Approximate values: calculated results with some random noise added.

The table lists the approximate DFT-HSE06 highest solute-jump saddle-point energy E$_{sp}$ for migration of the In$_{Al}$–v$_{Al}$ pair in corundum aluminum(III) oxide (triply negative) as 2.86 eV.
Note that the approximate DFT-r2SCAN highest solute-jump saddle-point energy E$_{sp}$ for migration of the Sn$_{Ti}$–v$_{Ti}$ pair in C54 titanium disilicide is 1.04 eV.
For Re migration by the vacancy mechanism in Pt (Fm-3m, fcc, on Pt's site, paired with a vacancy of Pt), approximate DFT-r2SCAN gives the highest solute-jump saddle-point energy E$_{sp}$ as 2.6 eV.
Modelling F migration by the vacancy mechanism in HfSiO4 (I41/amd, zircon-type, on O's site, paired with a vacancy of O, charge +3) (remark: The guest and the vacancy have formal charges of one sign, so they may repel, and be kept together only by the definition; The r2SCAN search in 324 sites also met a path whose top is at only about 1.7 eV) with approximate DFT-HSE06, one finds that the highest solute-jump saddle-point energy E$_{sp}$ is 2.56 eV.
We consider migration of the Al$_{Mg}$–v$_{Mg}$ pair in rock-salt magnesium monoxide (singly negative), for which the approximate DFT-HSE06 highest solute-jump saddle-point energy E$_{sp}$ is 2.05 eV.
As for migration of the Y$_{Ti}$–v$_{Ti}$ pair in anatase titanium(IV) oxide (net charge -5) (remark: The guest and the vacancy have formal charges of one sign, so they may repel, and be kept together only by the definition), the highest solute-jump saddle-point energy E$_{sp}$ with approximate DFT-HSE06 comes out at 2.0 eV.
Applied to migration of the In$_{Hf}$–v$_{Hf}$ pair in polar orthorhombic hafnium(IV) oxide (net charge -5) (remark: The guest and the vacancy have formal charges of one sign, so they may repel, and be kept together only by the definition; The r2SCAN search in 96 sites also met a path whose top is at only about 2.2 eV), approximate DFT-r2SCAN gives the highest solute-jump saddle-point energy E$_{sp}$ as about 2.68 eV.
With exchange and correlation described by approximate DFT-r2SCAN, the highest solute-jump saddle-point energy E$_{sp}$ for B migration by the vacancy mechanism in SiC (F-43m, 3C, on Si's site, paired with a vacancy of Si, charge 0, unpaired electrons: 1) is 5.97 eV.
Q: What is the approximate DFT-r2SCAN highest solute-jump saddle-point energy E$_{sp}$ for migration of the In$_{Ti}$–v$_{Ti}$ pair in anatase titanium(IV) oxide (net charge -5) (remark: The guest and the vacancy have formal charges of one sign, so they may repel, and be kept together only by the definition)? A: 1.69 eV.
Here the highest solute-jump saddle-point energy E$_{sp}$ for Sn migration by the vacancy mechanism in Pt (Fm-3m, fcc, on Pt's site, paired with a vacancy of Pt) is given by approximate DFT-r2SCAN as 0.68 eV.
The approximate DFT-HSE06 result for the highest solute-jump saddle-point energy E$_{sp}$ of migration of the Cu$_{Zn}$–v$_{Zn}$ pair in zinc-blende ZnTe (doubly negative, unpaired electrons: 1) (remark: At the lowest form or the saddle a carrier is only weakly bound, and spreads over much of the supercell) is 0.8 eV.
